Values estimated by a neural network for materials that may not exist:

At the ML-DFT-r2SCAN level, the (101) face of titanium vanadium nitride (TiVN$_{2}$) in I4$_{1}$/amd, #141 shows a H adsorption energy (r2SCAN) of -0.3 eV.
According to an ML model of the study of adsorption in HSE06 (starting from r²SCAN's structures), NiTe$_{8}$Pt$_{4}$Au(310) surface in Imm2, #44 has a CH$_{3}$ adsorption energy (HSE06) of 0.7 eV.